Estimates, from a fitted model

# ML-estimated volume per atom [Å³]; ML-estimated maximum zone-centre phonon frequency [cm-1]
SmHgPt (P-62m, #189) 22 160
Mo5Rh2 15.0 280
CaGa2As2 23 280
Mo7.6Cr0.4O23 14.0 1000
Na3Ga5Te3S6 25 380
Cu5Si2Pd5 13.2 360
Ag3Al2As3O12 11.7 940
Ba2YNbCe0.0144Nd0.0016O6.032 15.0 810
Sc3SbOsO9 11.3 800
Rb3SbSe4 36 240
K2CuNa12Se2O14 14.3 740
BiSe2Cl12 28 410
NaSbCd 27 160
Sn3O5Cs5F 27 640
Li3Na2Sc2P5O18 11.9 1200
TeBr (P21/c, #14) 34 190
TiH10C4Se2Cl3O 13.6 3100
Nb4V2CoSn2Hg2 17.5 300
CsGe2CuS4 26 420
YbSi2Ru3 15.1 420
NdIn3Pb2S8 23 320
YbZn2Si2 17.9 360
Rb8FePPb3C3O7 24 1200
Cl7Ta3 23 410
Tb3Au0.6Sb2.4Al2Si 23 340
Na3TlS2 24 250
Na4AgAsS6O2F6 18.2 920
Ni3P15Cl2 17.7 510
Rb3Au3I8 41 180
Na2Gd2Ga (P21/c, #14) 30 190
Ba5AgH8BrN2 18.8 1700
Nd2Te 31 130